Predictions of a model fitted to DFT for real and hypothetical materials.

ML-DFT (r2SCAN) gives the strontium niobium arsenide Sr3Nb2As4 (space group R-3m) a reflectance (650 nm) of 34 %.

ML-DFT (r2SCAN) predicts that Ca4Fe2Sn5 intermetallic (space group C2/m) has a reflectance (650 nm) of 50 %.

ML-DFT (r2SCAN) predicts that La3Y3NiSn3Rh12 (space group R3m) has a reflectance (650 nm) of 59 %.

ML-DFT (r2SCAN) gives the scandium magnesium cobalt silicide Sc2MgCo5Si2 (space group P4/mbm) a reflectance (650 nm) of 53 %.

ML-DFT (r2SCAN) predicts that Zr2LaGa8 intermetallic (space group P4/mmm) has a reflectance (650 nm) of 61 %.

ML-DFT (r2SCAN) predicts that Zn4Rh3Pd intermetallic (space group I4/mmm) has a reflectance (650 nm) of 55 %.

ML-DFT (r2SCAN) gives CaSrZnGe (space group Cmce) a reflectance (650 nm) of 52 %.

ML-DFT (r2SCAN) gives the titanium molybdenum germanide TiMoGe (space group P4/nmm) a reflectance (650 nm) of 57 %.

ML-DFT (r2SCAN) gives the holmium aluminum silicide HoAl2Si2 (space group P-3m1) a reflectance (650 nm) of 46 %.

ML-r2SCAN+rVV10 predicts that K2Y3S6 (space group P63cm) has a reflectance (650 nm) of 10 %.

ML-DFT (r2SCAN) predicts that Y5Mg42Sc5Mn28 intermetallic (space group F-43m) has a reflectance (650 nm) of 61 %.

ML-DFT (r2SCAN) gives Sc3AlO (space group Pm-3m) a reflectance (650 nm) of 58 %.

ML-DFT (r2SCAN) gives Ca3Cu2Sn4 intermetallic (space group C2) a reflectance (650 nm) of 50 %.

ML-DFT (r2SCAN) predicts that CuGa3Sn2 intermetallic (space group Cmmm) has a reflectance (650 nm) of 86 %.

ML-DFT (r2SCAN) predicts that the scandium tin boride Sc7Sn3B2 (space group Cmmm) has a reflectance (650 nm) of 49 %.

ML-DFT (r2SCAN) predicts that Sc8SiSe4S3 (space group R-3m) has a reflectance (650 nm) of 37 %.

ML-DFT (r2SCAN) gives YMg2Pd2 intermetallic (space group I4/mmm) a reflectance (650 nm) of 73 %.

ML-r2SCAN+rVV10 gives Ag2GeAsS4 (space group P2/m) a reflectance (650 nm) of 48 %.

ML-DFT (r2SCAN) predicts that VWCu2 intermetallic (space group P-3) has a reflectance (650 nm) of 60 %.

ML-DFT (r2SCAN) gives SmNb4Mg intermetallic (space group F-43m) a reflectance (650 nm) of 62 %.

ML-DFT (r2SCAN) gives Sc3RhO3 (space group Cmcm) a reflectance (650 nm) of 36 %.

ML-DFT (r2SCAN) gives Sr3ScAl8 intermetallic (space group R3m) a reflectance (650 nm) of 57 %.

ML-DFT (r2SCAN) gives the yttrium telluride YTe6 (space group P4/nbm) a reflectance (650 nm) of 62 %.

ML-DFT (r2SCAN) gives the nickel rhodium arsenide NiRhAs6 (space group Pmmn) a reflectance (650 nm) of 52 %.